Neural-network predictions for real and hypothetical materials:

Within an ML model of a dielectric-dependent hybrid + SOC, the β-In₀.₅Ga₁.₅O₃–β-Al₁.₂₅Ga₀.₇₅O₃ heterointerface grown on β-Ga₂O₃(001) (remark: this method failed a lab check) is found to have a valence band offset ΔE_v (positive if lower in the second layer) of 0.3 eV.
AlSb/In0.5625Al0.4375As on InP(001) was studied in ML-HSE06 + SOC (remark: this method failed a lab check), where its conduction band offset ΔE_c (positive if lower in the first layer) equals -0.5 eV.
Within ML-r2SCAN, the (Y_Bi + Bi_Y) defect complex in triclinic IrBi₁₇Th₃Y₆CeO₄₄ [P1̄] (charge: 0) is found to have a swap energy ΔE_swap for two nearby atoms of 0.0 eV.
Within ML-r2SCAN, amorphous Zr59W32B5Nb4 (remark: a learned potential made the glass; the modulus is about 15% above a fully relaxed glass's) is found to have a Young's modulus of 92 GPa.